compound, space group, case, method, result
Cd3Se2Te, "Cc, No. 9", (010) face, an ML model of the study of adsorption in HSE06+D4 (starting from r²SCAN's structures), energy of adsorption of OH from the D4-corrected HSE06 hybrid functional 1.42 eV
Sr8Li3MgGe12, Fmmm, (012) surface, ML-RPBE, RPBE adsorption energy of H -0.32 eV
Cu3MoO6, R-3, (12-32) surface, ML-RPBE, ΔE_ads(OH) at the RPBE level 1.08 eV
La6Ru7, "I4/mmm, No. 139", (110) face, ML-RPBE, RPBE adsorption energy of N -1.41 eV
La8Si5As, "P31c, No. 159", (10-10) face, ML-RPBE, RPBE adsorption energy of H -0.72 eV
Sc6SnP2S3, "C2/m, No. 12", (001) face, ML-RPBE, ΔE_ads(OH) at the RPBE level -1.45 eV
TbNi2Ge2, "I4/mmm, No. 139", (105) face, ML-RPBE, RPBE adsorption energy of C 2.77 eV
BiRh2Te3, "P2_1, No. 4", (301) face, ML-RPBE, RPBE adsorption energy of N 2.05 eV
MgSnAs2, I-42d, (101) surface, ML-RPBE, RPBE adsorption energy of H 0.03 eV
ThRuAgH2, "P6_3/mmc, No. 194", (10-12) face, ML-RPBE, RPBE adsorption energy of N -0.82 eV
CoRu2In3, "Cmmm, No. 65", (001) face, ML-RPBE, RPBE adsorption energy of S -1.50 eV
Nb2TcZn, "Cmcm, No. 63", (100) face, ML-DFT-r2SCAN, energy of chlorine adsorption with the regularized-restored SCAN (r²SCAN) functional -2.42 eV
Sc5Ga3, P63/mcm, (10-11) surface, ML-RPBE, RPBE adsorption energy of N -2.43 eV
Sc2Fe3O12, "Pbcn, No. 60", (100) face, an ML model of the study of adsorption in HSE06+D4 (starting from r²SCAN's structures), HSE06+D4 adsorption energy of oxygen 3.08 eV
HfTi3, "P6_3/mmc, No. 194", (0001) face, an ML model of the study of adsorption in HSE06 (starting from r²SCAN's structures), hybrid-DFT (HSE06) adsorption energy for *H -1.32 eV
EuPdSbO6, "P-31c, No. 163", (11-23) face, ML-RPBE, RPBE adsorption energy of H -1.82 eV
TaGeAs, "I4/mmm, No. 139", (001) face, ML-RPBE, RPBE adsorption energy of C 3.44 eV
Ni3CdO4, "Cmmm, No. 65", (110) face, an ML model of the study of adsorption in HSE06 (starting from r²SCAN's structures), H2O adsorption energy (HSE06) -0.67 eV
LuBi3O6, R-3, (11-20) surface, an ML model of the study of adsorption in HSE06 (starting from r²SCAN's structures), hybrid-DFT (HSE06) adsorption energy for *H 0.12 eV
LaNiRhIn2, "P4/nmm, No. 129", (001) face, ML-RPBE, RPBE adsorption energy of S -2.10 eV
NiPt6Zn, "P4/mmm, No. 123", (101) face, ML-DFT-r2SCAN, r2SCAN-calculated adsorption energy E_ads for CH3 0.39 eV
Ta2Ir5Si, "P-62m, No. 189", (0001) face, ML-RPBE, ΔE_ads(CO) at the RPBE level -1.50 eV
Ta3Ni5, "Pmm2, No. 25", (001) face, "ML-BEEF-vdW, on RPBE's structures", adsorption energy ΔE_C calculated with the BEEF-vdW functional 1.40 eV
Zr3Cu2O, P4132, (110) surface, ML-DFT-r2SCAN, energy of oxygen adsorption with the regularized-restored SCAN (r²SCAN) functional -3.30 eV
Yb5Au6, "Cmmm, No. 65", (010) face, ML-DFT-r2SCAN, energy of oxygen adsorption with the regularized-restored SCAN (r²SCAN) functional -1.33 eV
Dy6MgInGa3Ni3, Pc, (102) surface, an ML model of the study of adsorption in HSE06+D4 (starting from r²SCAN's structures), energy of adsorption of CH3 from the D4-corrected HSE06 hybrid functional -0.25 eV
Ti4Pd20AgAu11Sn4, "P2, No. 3", (101) face, ML-DFT-r2SCAN, r2SCAN-calculated adsorption energy E_ads for OOH 2.84 eV
Mg4Ti3N6, R-3m, (0001) surface, ML-DFT-r2SCAN, energy of hydrogen adsorption with the regularized-restored SCAN (r²SCAN) functional -0.79 eV
Hf4AlN2, "Cmcm, No. 63", (110) face, an ML model of the study of adsorption in HSE06 (starting from r²SCAN's structures), hybrid-DFT (HSE06) adsorption energy for *S -3.50 eV
CuNi10PdRu2Pt4, "Ima2, No. 46", (010) face, an ML model of the study of adsorption in HSE06+D4 (starting from r²SCAN's structures), HSE06+D4 adsorption energy of hydrogen -0.76 eV
Rh2SiSe5, "R-3m, No. 166", (21-31) face, ML-RPBE, RPBE adsorption energy of C 3.43 eV
Rb2MnVS4, "Fddd, No. 70", (010) face, ML-RPBE, RPBE adsorption energy of H 0.51 eV